# Neural-network predictions for possibly hypothetical materials (not calculations)

Compound, Space group, Functional, Clamped-ion dielectric permittivity ε(∞)
S4Sn3Sr, "R3m, no. 160", ML-HSEsol, 10.3
FORb3, "I-43m, no. 217", ML-hybrid DFT (HSE06), 2.53
K2MoO6Se, "P2_13, no. 198", ML-DFT (r2SCAN), 3.05
BaC2F6O6Pt2, "C2/c, no. 15", ML-r2SCAN and r2SCAN+rVV10, 3.34